{"compound": "Ag2RuNbO6", "space_group": "Fm-3m, No. 225", "method": "ML-HSE06", "estimated energy gap [eV]": 1.25}
{"compound": "MgIn2SnO6", "space_group": "R3, No. 146", "system": "oxygen vacancy migration, ion charge: -2, path: the easiest", "method": "ML-HSE06 on a learned potential's paths", "activation barrier for hopping [eV]": 1.18}
{"compound": "CsAl3GeSb2", "space_group": "Pnnm, No. 58", "system": "temperature: 300", "method": "ML-r2SCAN", "r2SCAN-BTE orientationally averaged lattice thermal conductivity at 300 K in the isotopically pure limit [W/m·K]": 2.84}
{"compound": "Na in Ir at 600 K", "method": "ML-r2SCAN", "free energy of grain boundary segregation [eV]": -0.93}
{"compound": "K3Mn3Pu4O16", "space_group": "P-43m, No. 215", "method": "ML-r2SCAN+U", "elastic shear modulus [GPa]": 63}
{"compound": "a-SiZrMgOx (Si:Zr:Mg = 78:13:9)", "method": "ML-r2SCAN", "remark": "a learned potential made the glass", "static k value": 5.45}
{"compound": "a-La0.42Al0.34Si0.17Ti0.07Ox", "method": "ML-r2SCAN", "remark": "a learned potential made the glass", "estimated band gap including tail states [eV]": 3.85}
{"compound": "Ba(110) on Sr-ended SrHfO3(101) (orthorhombic perovskite structure)", "method": "ML-r2SCAN+rVV10 with HSE06 band edges", "n-type Schottky barrier height [eV]": 1.21}
{"compound": "a-Al-Si-O-N (cation ratio Al:Si = 50:50, N/(N+O) = 0.34)", "method": "ML-r2SCAN", "remark": "a learned potential made the glass", "estimated band gap including tail states [eV]": 3.46}
{"compound": "Fm-3m HoTe(100) on top of I4/m Ga2Te5(101)", "method": "ML-r2SCAN+rVV10 with HSE06 band edges", "remark": "this method failed a lab check; 4f levels left out", "n-type Schottky barrier height [eV]": 0.41}
{"compound": "Zr2Si3Se5O20F10", "space_group": "P-3m1", "method": "ML-HSE06", "estimated energy gap [eV]": 5.86}
{"compound": "Bi(0001)/lithiophosphate-structured Li3PO4(110)", "method": "ML-r2SCAN+rVV10", "remark": "this method failed a lab check", "work of separation [J/m^2]": 0.21}
{"compound": "Ba3CaSi4O12", "space_group": "Cmc2_1, No. 36", "method": "ML-r2SCAN", "estimated energy gap [eV]": 5.02}
{"compound": "CaP4O11(010) surface", "space_group": "Cmce, No. 64", "method": "ML-r2SCAN+rVV10", "valence band maximum below the vacuum level [eV]": 8.96}
{"compound": "P-62m Pd2Si(11-21) on top of Pna2_1 CdP2(010)", "method": "ML-r2SCAN+rVV10 with HSE06 band edges", "remark": "this method failed a lab check", "n-type Schottky barrier height [eV]": 1.32}
{"compound": "AlxGa1−xAs (x = 0.75)–In0.125Ga0.875As0.25P0.75 heterointerface, pseudomorphic on Ge(110)", "method": "ML-HSE06 + SOC", "remark": "this method failed a lab check", "E_v(Al0.75Ga0.25As) - E_v(In0.125Ga0.875As0.25P0.75) [eV]": -0.15}
{"compound": "CdSnAsP", "space_group": "I2_12_12_1, No. 24", "system": "In_{Cd} defect", "method": "ML-r2SCAN+rVV10 with HSE06 band edges", "remark": "further charges may be stable", "charge-state transition level (+1/0) referenced to the VBM [eV]": 0.70}
{"compound": "a-Sn–As–Te (14 at.% Sn, 46 at.% As and 40 at.% Te)", "method": "ML-r2SCAN with HSE06's shift", "remark": "a learned potential made the glass; this method failed a lab check", "estimated Tauc bandgap E_g [eV]": 0.44}
{"compound": "Rb3CeY2Te6", "space_group": "C2/m, No. 12", "system": "temperature: 300 K", "method": "ML-r2SCAN+rVV10", "lattice contribution to thermal conductivity in the isotopically pure limit [W/m·K]": 2.21}
{"compound": "MgSiP2", "space_group": "Pna2_1, No. 33", "system": "Li_{Mg} defect", "method": "ML-r2SCAN with HSE06 band edges", "remark": "further charges may be stable", "acceptor ionization energy (0/−1) [eV]": 0.29}
{"compound": "Ba2La3Rh2", "space_group": "P4/mbm, No. 127", "method": "ML-r2SCAN", "estimated energy gap [eV]": 0.00}
{"compound": "amorphous silicon-carbon-nitrogen (68 at.% Si, 22 at.% C and 10 at.% N, ρ = 2.398 g/cm³)", "method": "ML-r2SCAN+rVV10", "remark": "a learned potential made the glass", "modulus of elasticity [GPa]": 151}
{"compound": "Ca2Mn6Ga3Co4Ni3", "space_group": "Fm-3m", "system": "Mn and Ga on each other's sites, charge: 0", "method": "ML-r2SCAN", "site-exchange energy for two neighboring atoms [eV]": 0.55}
{"compound": "Th2Ge3Si", "space_group": "C2221", "system": "Ge and Si on each other's sites, charge: 0", "method": "ML-r2SCAN", "site-exchange energy for two neighboring atoms [eV]": -0.01}